Estimated by a model fitted to DFT

formula	method	remark	result
BaZnOS(010) [Cmcm]/PbTiO$_{3}$(100) [P4mm]	ML-r²SCAN+rVV10	-	interface separation energy 0.68 J/m2
P63/mmc Mg(0001) on Fd-3m Bi2Ru2O7(111)	ML-r²SCAN+rVV10	-	interface separation energy 3.44 J/m2
Pt(111) [Fm$\bar{3}$m]/ErMg(111) [Pm$\bar{3}$m]	ML-r²SCAN+rVV10	-	interface separation energy 4.83 J/m2
MoB$_{2}$(10$\bar{1}$1) [R$\bar{3}$m]/AlSb(110) [F$\bar{4}$3m]	ML-r²SCAN+rVV10	this method failed a lab check: work of separation	interface separation energy 2.12 J/m2
Ag(111)/SrF$_{2}$(110)	ML-r²SCAN+rVV10	this method failed a lab check: a work of adhesion's change between two substrates	work of interfacial separation per unit area 0.4 J/m2
NiAl(110) [Pm$\bar{3}$m]/PbBr$_{2}$(001) [Pnma]	ML-r²SCAN+rVV10	this method failed a lab check: work of separation	interface separation energy 0.46 J/m2
MgAu(100) [Pm$\bar{3}$m]/Si(110) [Fd$\bar{3}$m]	ML-r²SCAN+rVV10	this method failed a lab check: work of separation	interface separation energy 2.22 J/m2
Fd-3m Si(110) on I-42d CaGeN2(110)	ML-r²SCAN+rVV10	-	interface separation energy 1.99 J/m2
Ag$_{2}$F(01$\bar{1}$1) [P$\bar{3}$m1]/Re(0001) [P6$_{3}$/mmc]	ML-r²SCAN+rVV10	-	interface separation energy 2.35 J/m2
LaH$_{2}$(111) [Fm$\bar{3}$m]/ThO$_{2}$(111) [Fm$\bar{3}$m]	ML-r²SCAN+rVV10	this method failed a lab check: work of separation	interface separation energy 1.6 J/m2
K(110)/Ta$_{2}$O$_{5}$(110)	ML-r²SCAN+rVV10	this method failed a lab check: a work of adhesion's change between two substrates	work of interfacial separation per unit area 1.23 J/m2
Cu$_{2}$SnTe$_{3}$(121) [Imm2]/Cr$_{2}$AlC(0001) [P6$_{3}$/mmc]	ML-r²SCAN+rVV10	-	interface separation energy 2.56 J/m2
Mo(100) [Im$\bar{3}$m]/Ag$_{2}$F(10$\bar{1}$0) [P$\bar{3}$m1]	ML-r²SCAN+rVV10	-	interface separation energy 3 J/m2
LaTaO$_{4}$(100) [P2$_{1}$/c]/NdRhO$_{3}$(100) [Pnma]	ML-r²SCAN+rVV10	-	interface separation energy 1.56 J/m2
FeSe$_{2}$(101) [Pnnm]/CaS(100) [Fm$\bar{3}$m]	ML-r²SCAN+rVV10	-	interface separation energy 0.6 J/m2
KTbS$_{2}$(0001) [R$\bar{3}$m]/CaZn$_{2}$P$_{2}$(0001) [P$\bar{3}$m1]	ML-r²SCAN+rVV10	-	interface separation energy 0.33 J/m2
ZrRu(100) [Pm$\bar{3}$m]/HgIn(10$\bar{1}$4) [R$\bar{3}$m]	ML-r²SCAN+rVV10	-	interface separation energy 3.2 J/m2
Ag$_{3}$Sn(001) [Pmmn]/LaCu$_{2}$(0001) [P6/mmm]	ML-r²SCAN+rVV10	-	interface separation energy 2.03 J/m2
SrPd$_{2}$(110) [Fd$\bar{3}$m]/BaTiO$_{3}$(110) [P4mm]	ML-r²SCAN+rVV10	this method failed a lab check: work of separation	interface separation energy 1.35 J/m2
AlGa$_{3}$N$_{4}$(010) [Cm] [wurtzite (11-20)]/SnO(001) [P4/nmm]	ML-r²SCAN+rVV10	-	interface separation energy 0.76 J/m2
Ru(0001) [P6$_{3}$/mmc]/W$_{5}$Si$_{3}$(110) [I4/mcm]	ML-r²SCAN+rVV10	-	interface separation energy 5.04 J/m2
NbGa$_{3}$(001) [I4/mmm]/BaTe$_{3}$(001) [P$\bar{4}$2$_{1}$m]	ML-r²SCAN+rVV10	this method failed a lab check: work of separation	interface separation energy 1.43 J/m2
Nb$_{2}$Se(001) [C2/m]/Fe(111) [Im$\bar{3}$m]	ML-r²SCAN+rVV10	-	interface separation energy 2.13 J/m2
OsAs$_{2}$(010) [Pnnm]/BaPdS$_{2}$(110) [Cmcm]	ML-r²SCAN+rVV10	-	interface separation energy 0.95 J/m2
Fm-3m NaCl(110) on P3121 Se(10-10)	ML-r²SCAN+rVV10	-	interface separation energy 0.2 J/m2
Pnma Ca2Si(100) on R-3 MgTiO3(0001)	ML-r²SCAN+rVV10	-	interface separation energy 1.83 J/m2
Ni(100) [Fm$\bar{3}$m]/ScNi$_{2}$(100) [Fd$\bar{3}$m]	ML-r²SCAN+rVV10	-	interface separation energy 4.7 J/m2
Pm-3n Nb3Au(100) on I-42d CuBS2(101)	ML-r²SCAN+rVV10	this method failed a lab check: work of separation	interface separation energy 2.71 J/m2
W(110) [Pm$\bar{3}$n]/Ta$_{6}$S(001) [C2/c]	ML-r²SCAN+rVV10	-	interface separation energy 6.39 J/m2
Cu$_{2}$ZnSiS$_{4}$(110) [Pmn2$_{1}$]/Ag$_{2}$SO$_{4}$(001) [Fddd]	ML-r²SCAN+rVV10	-	interface separation energy 0.65 J/m2
CoGe(100) [C2/m]/FeGa$_{3}$(101) [P4$_{2}$/mnm]	ML-r²SCAN+rVV10	this method failed a lab check: work of separation	interface separation energy 3.07 J/m2
P63/mmc Hf(10-10) on P42/nmc ZrO2(100)	ML-r²SCAN+rVV10	this method failed a lab check: work of separation	interface separation energy 2.15 J/m2